Estimates, from a fitted model

ML-estimated band gap [eV]
GaSb0.8P0.2: 0.87
ordered Mg0.75Hg0.25S: 3.07
Fe2ZnIrO6: 0.94
Al0.75In1.25O3: 3.89
SrAl4Se6.8S0.2: 3.40
Ca1.95Ba0.05CdP2: 1.94
CuGa0.6In0.4Te2: 1.15
Sr2CdSeO6: 3.76
La3Ag3SnSe8: 1.45
MgAg2Ge0.15Sn0.85S4: 2.22
ZnIn2Se3S (P1, #1): 2.07
EuO2: 2.31
Cu2SI2: 1.68
Rb0.85K0.15SbTe2: 0.61
GeBi4Pb2S9: 1.14
Tl0.02K2.98V2AsS11: 1.71
SeCd3(TeCl3)2: 2.78
La1.92Y0.08O3: 5.44
MgSi0.9Ge0.1P2: 2.19
MnBiAs0.5P0.5O5: 2.88
Dy0.15Pr2.85IrO7: 0.47
Si0.1Ag4HgGe1.9S7: 1.82
Ag0.63Na0.37O2Yb: 3.45
MnGeO0.12N1.88: 2.60
Tb2Te3: 0.76
K0.98Li0.02F: 10.46
Al4SnS7: 3.38
Nd1.7La0.3S3: 2.36
Sc4C3: 0.89
Mg3Si2: 0.76
Br0.1I0.9Cl3: 2.28
BiSF: 1.73